ML-r2SCAN+rVV10 with HSE06 band edges predicts that the Pt3Sn(111)–single-layer WSi2N4 interface (remark: this method failed a lab check) has a Schottky barrier height for electrons of 1.6 eV.

ML-r2SCAN+rVV10 with HSE06 band edges predicts that monolayer Sb2Te3 on TaN(100) (remark: this method failed a lab check) has a Schottky barrier height for electrons of -0.4 eV.

ML-r2SCAN+rVV10 with HSE06 band edges predicts that the TaC(100)–single-layer Bi2Se3 interface (remark: this method failed a lab check) has a Schottky barrier height for electrons of -0.9 eV.

ML-r2SCAN+rVV10 with HSE06 band edges gives the ZrSiS–single-layer HfSe2 interface (remark: this method failed a lab check) a Schottky barrier height for electrons of 0.3 eV.

ML-r2SCAN+rVV10 with HSE06 band edges predicts that the Cu(100)–single-layer PdSe2 interface (remark: this method failed a lab check) has a Schottky barrier height for electrons of 0.9 eV.

ML-r2SCAN+rVV10 with HSE06 band edges gives the AuAl2(111)–single-layer MoTe2 interface (remark: this method failed a lab check) a Schottky barrier height for electrons of 0.5 eV.

ML-r2SCAN+rVV10 with HSE06 band edges predicts that monolayer ZrSe3 on Al(110) (remark: this method failed a lab check) has a Schottky barrier height for electrons of 0.3 eV.

ML-r2SCAN+rVV10 with HSE06 band edges predicts that the NbSe2–single-layer SnS2 interface (remark: this method failed a lab check) has a Schottky barrier height for electrons of 0.8 eV.

ML-r2SCAN+rVV10 with HSE06 band edges gives the HfTe2–single-layer GaTe interface (remark: this method failed a lab check) a Schottky barrier height for electrons of 1.3 eV.

ML-r2SCAN+rVV10 with HSE06 band edges gives monolayer BiOCl on Zr(10-10) (remark: this method failed a lab check) a Schottky barrier height for electrons of 0.2 eV.

ML-r2SCAN+rVV10 with HSE06 band edges predicts that monolayer WSe2 on Cu(100) (remark: this method failed a lab check) has a Schottky barrier height for electrons of 0.7 eV.

ML-r2SCAN+rVV10 with HSE06 band edges predicts that the VTe2–single-layer BiOBr interface (remark: this method failed a lab check) has a Schottky barrier height for electrons of 0.0 eV.

ML-r2SCAN+rVV10 with HSE06 band edges predicts that monolayer PtS2 on 1T-TaS2 (remark: this method failed a lab check) has a Schottky barrier height for electrons of 1.0 eV.

ML-r2SCAN+rVV10 with HSE06 band edges predicts that monolayer PtSe2 on TiTe2 (remark: this method failed a lab check) has a Schottky barrier height for electrons of 0.9 eV.

ML-r2SCAN+rVV10 with HSE06 band edges predicts that the Mg(0001)–single-layer ZrSe2 interface (remark: this method failed a lab check) has a Schottky barrier height for electrons of 0.2 eV.

ML-r2SCAN+rVV10 with HSE06 band edges predicts that monolayer Sb2Te3 on PdTe2 (remark: this method failed a lab check) has a Schottky barrier height for electrons of 0.1 eV.

ML-r2SCAN+rVV10 with HSE06 band edges gives the VTe2–single-layer WSSe (S side down) interface (remark: this method failed a lab check) a Schottky barrier height for electrons of 0.8 eV.

ML-r2SCAN+rVV10 with HSE06 band edges gives the VSe2–single-layer h-BN interface (remark: this method failed a lab check) a Schottky barrier height for electrons of 3.9 eV.

ML-r2SCAN+rVV10 with HSE06 band edges predicts that the ZrSiSe–single-layer ZrS2 interface (remark: this method failed a lab check) has a Schottky barrier height for electrons of 0.3 eV.

ML-r2SCAN+rVV10 with HSE06 band edges gives the Zn(10-10)–single-layer α-In2Se3 (octahedral In down) interface (remark: this method failed a lab check) a Schottky barrier height for electrons of -0.5 eV.

ML-r2SCAN+rVV10 with HSE06 band edges gives the Sb(0001)–single-layer SnO interface (remark: this method failed a lab check) a Schottky barrier height for electrons of 1.9 eV.

ML-r2SCAN+rVV10 with HSE06 band edges predicts that the PdBi2–single-layer GeSe interface (remark: this method failed a lab check) has a Schottky barrier height for electrons of 0.7 eV.

ML-r2SCAN+rVV10 with HSE06 band edges gives the Fe(100)–single-layer GaTe interface (remark: this method failed a lab check) a Schottky barrier height for electrons of 0.7 eV.

ML-r2SCAN+rVV10 with HSE06 band edges predicts that monolayer GaS on As(0001) (remark: this method failed a lab check) has a Schottky barrier height for electrons of 0.8 eV.